Surrogate-model predictions

Hf (0001) in contact with β-NaFeO2-type LiGaO₂ (100) by estimated r2SCAN+rVV10 (remark: this method failed a lab check: a work of adhesion's change between two substrates) => work of separation 2.71 J/m²
cubic Li (111)/cubic Rh (111) by estimated r2SCAN+rVV10 => work of separation 2.76 J/m²
R3c BiFeO3(11-20) on Cmc21 Bi2SiO5(110) by estimated r2SCAN+rVV10 => work of separation 1.22 J/m²
tetragonal SnO₂ (100)/orthorhombic NdScO₃ (001) by estimated r2SCAN+rVV10 => work of separation 2.48 J/m²
tetragonal CaWO₄ (112)/triclinic Ca₂V₂O₇ (101) by estimated r2SCAN+rVV10 => work of separation 0.86 J/m²
Re (0001) in contact with scheelite-type LiYF₄ (101) by estimated r2SCAN+rVV10 (remark: this method failed a lab check: a work of adhesion's change between two substrates) => work of separation 0.49 J/m²
Fm-3m Cu(111) on P-4m2 CdZnTe2(112) [zincblende (110)] by estimated r2SCAN+rVV10 (remark: this method failed a lab check: work of separation) => work of separation 1.2 J/m²
orthorhombic BaTiO₃ (010)/orthorhombic LaInO₃ (100) by estimated r2SCAN+rVV10 => work of separation 2.56 J/m²